## rhombohedral Tl4Ce3US8 (space group R-3m)
ML-r2SCAN+rVV10 results
predicted band gap: 0.4 eV

## Ta(110) in contact with MgAl2O4(001) (spinel structure)
ML-r2SCAN+rVV10 results
remark: this method failed a lab check
separation work: 1.0 J/m2

## cubic Sr2ScNpO6 (space group Fm-3m)
ML-r²SCAN results
electron band mass: 12 mₑ

## amorphous Si0.64Ge0.25Sc0.11O1.37N0.39
ML-r2SCAN+rVV10 results
remark: a learned potential made the glass
dens.: 3.0 g/cm³

## R-3m RbSmO2(10-14) on Fm-3m CaF2(110)
ML-r2SCAN+rVV10 with HSE06 band edges results
remark: 4f levels left out
valence band discontinuity ΔEv (positive if higher in RbSmO2): 3.4 eV

## tetragonal Sr2OTe (space group P4/nmm), missing Sr atom (v(Sr)), in the growth regime where the defect forms most readily
ML-r2SCAN+rVV10 with HSE06 band edges results
remark: further charges may be stable
formation energy with the Fermi level at midgap: 1.4 eV

## Ag(111) in contact with WC-ended W2C(110) (ζ-Fe2N structure)
ML-r2SCAN+rVV10 results
remark: this method failed a lab check
separation work: 2.4 J/m2

## triclinic V3Rh3Pt2 (space group P-1)
ML-r²SCAN results
predicted band gap: 0.0 eV

## monoclinic Y6Al2Cr3BO18 (space group P2/c)
ML-r²SCAN results
elastic shear modulus: 104 GPa

## orthorhombic Mg3CaSi2 (space group Ibam), Al substitutional on Mg (Al(Mg))
ML-DD-RSH-CAM results
remark: further charges may be stable
(+/0) donor level above the valence band: 0.5 eV

## In0.4375Al0.3125Ga0.25P/GaAs interface, strained to AlAs0.625P0.375 (001)
ML-HSE06 + SOC results
remark: this method failed a lab check
conduction band discontinuity ΔEc (positive if higher in GaAs): -0.1 eV

## face-centered cubic Pd, isolated Ag solute atom
ML-r²SCAN results
solution energy E_sol (elemental solute reference): 0.0 eV

## VS2/single-layer Bi2Se3 junction
ML-r2SCAN+rVV10 results
unrelaxed work of adhesion: 0.3 J/m2

## orthorhombic AcY2H3O3 (space group Imm2)
ML-r²SCAN results
elastic shear modulus: 68 GPa

## orthorhombic Pr2WIr3 (space group Immm)
ML-r²SCAN results
elastic shear modulus: 58 GPa

## K2Pt(SeH)6 (space group P-3)
ML-r2SCAN+rVV10 results
valence-band hole effective mass: 1.6 mₑ

## cubic TcIrBe2 (space group Fm-3m)
ML-r²SCAN results
elastic shear modulus: 95 GPa

## rhombohedral Ta4TiNb2VB3 (space group R3m)
ML-r²SCAN results
predicted band gap: 0.0 eV

## amorphous Hf73Pd27 oxide
ML-r2SCAN+rVV10 results
remark: a learned potential made the glass
formation energy relative to the pure elements: -3.1 eV per atom

## rhombohedral GaAl3As4 (space group R3m), missing As atom (v(As))
ML-r2SCAN+rVV10 with HSE06 band edges results
remark: further charges may be stable
(0/-) acceptor level above the valence band: 1.1 eV

## CuZn(110) on Sc2O3(110) (bixbyite structure)
ML-r2SCAN+rVV10 results
remark: this method failed a lab check
separation work: 1.0 J/m2

## amorphous Bi46Zr30Nb24 oxide
ML-r2SCAN+rVV10 results
remark: a learned potential made the glass
dens.: 6.7 g/cm³

## tetragonal K2Na2VMo3O12 (space group P4mm)
ML-r²SCAN results
E_form: -2.3 eV per atom

## largely disordered IrPt on amorphous Al2O3 with 7 O/nm² between them
ML-r²SCAN results
remark: a learned potential made the glass
unrelaxed W_sep: 1.5 J/m2

## monoclinic LaWBO6 (space group P21)
ML-HSE results
predicted band gap: 5.3 eV

## trigonal VFe2Al3 (space group P-3m1)
ML-r²SCAN results
predicted band gap: 0.0 eV

## P63/mmc Re(0001) on P4/mbm V3B2(201)
ML-r2SCAN+rVV10 results
remark: this method failed a lab check
ideal work of separation (W_sep): 5.8 J/m2

## tetragonal Be3As2 (space group P42/nmc)
ML-r²SCAN results
elastic shear modulus: 59 GPa

## tetragonal CrPt9Sn2 (space group P4/mmm)
ML-r²SCAN results
ωp: 2.9 eV

## β-Al1.5In0.25Ga0.25O3/β-AlIn0.5Ga0.5O3 interface, strained to β-Al0.5Ga1.5O3 (010)
an ML model of a dielectric-dependent hybrid + SOC results
remark: this method failed a lab check
valence band discontinuity ΔEv (positive if higher in β-Al1.5In0.25Ga0.25O3): -0.2 eV

## amorphous Ba2Tb2O5 on 4H-SiC
ML-r2SCAN with hybrid band edges results
remark: a learned potential made the glass; this method failed a lab check; 4f levels left out
conduction band discontinuity (barrier for electrons): -0.3 eV

## amorphous C55Si31B11N3 (2.866 g/cc)
ML-r2SCAN+rVV10 results
remark: a learned potential made the glass
formation energy relative to the pure elements: 0.3 eV per atom